This document contains no calculations or measurements, only machine-learned estimates of what each named method would give. Some random noise has been added.

Method: estimated r2SCAN+rVV10; property: interfacial work of separation (both surfaces relaxed, impurity retained by the one that binds it more strongly); structure: the Pd(001)/Si3N4(0001) (β-silicon nitride structure) interface after the addition of a sheet density of 2.0e14 O atoms per cm² (remark: this method failed its lab check); value: about 2.04 J/m².
In the estimated r2SCAN description of the interface between In(101) and C40-type TaSi2(11-21) containing 6.9 H atoms per square nanometre (remark: not checked against measurements), the interfacial work of separation is 0.9 J/m2.
The predicted pairwise binding energy for the nearest-neighbour pair of Sr occupying one Si site and Cu substituting for Si in SiGe, ordered as zinc blende (the real alloy is random) (remark: all defects neutral), using estimated HSE06, is about 0.9 eV.
According to estimated HSE06, the association energy (energy released on pairing, with all species neutral) for a defect pair in rutile GeO2 with the Be_Ge substitutional defect next to an empty O lattice site equals about 4.0 eV.
For reference, the estimated HSE06 complex binding energy (sum of the two neutral formation energies minus that of the neutral pair) for the nearest-neighbour configuration of Si occupying one Y site and interstitial H in Y2O3 (Ia-3) is 1.0 eV.
Q: What is the estimated HSE06 pairwise binding energy for the nearest-neighbour configuration of an interstitial Nb atom and substitutional W on the Si site in SiC (F-43m) (remark: all defects neutral)? A: 2.6 eV.
For the complex binding energy (sum of the two neutral formation energies minus that of the neutral pair) for the nearest-neighbour pair of the Zr interstitial and Cd on the Ge sublattice in rutile GeO2, the estimated HSE06 value is about 6.11 eV.
For a system consisting of Mo(110) deposited over 0.88 ML of H on N-ended ε-Fe2N-type Ta2N(11-21) (remark: this method has passed no lab check, and failed one on pairs that react), the estimated r2SCAN+rVV10 relaxed work of separation (impurity left on the energetically preferred surface) is about 2.4 J/m².
Modelling substitutional Te on the Si site located at the Si(111)/TiAl3 boundary (remark: an idealized interface) with estimated r2SCAN, one finds that the interface segregation energy (referenced to the dopant inside the semiconductor, negative if the best interface site attracts it) is -2.08 eV.
Q: What is the estimated r2SCAN work of separation for TaN(11-20) (ε-TaN structure) covered first with an amount of Cl equivalent to 0.58 ML and then with Mo(110) (remark: not checked against measurements)? A: 0.1 J/m².
The short answer is that the estimated HSE06 pair binding strength (energy by which the neutral pair lies below its separate neutral constituents) for Se at a site normally held by Te adjacent to an interstitial Zn atom in zinc-blende CdTe is 0.3 eV.
